Machine-learning estimates for known or invented materials:

ML-r2SCAN predicts that the (10-3) surface plane of Al9Au4Mg5 (space group P2_1) has an adsorption energy of H by r2SCAN of -0.32 eV.

ML-RPBE gives the (01-111) surface plane of Au2Bi3Rh5Sb2 (space group R3m) an adsorption energy of H by RPBE of -0.17 eV.

ML-RPBE predicts that the (011) surface plane of Ca2O3Y (space group Immm) has an adsorption energy of N by RPBE of 0.07 eV.

an ML model of the study of adsorption in HSE06+D4 (starting from r²SCAN's structures) gives the (100) surface plane of NiPtSi (space group F-43m) an adsorption energy of H by HSE06+D4 of -0.63 eV.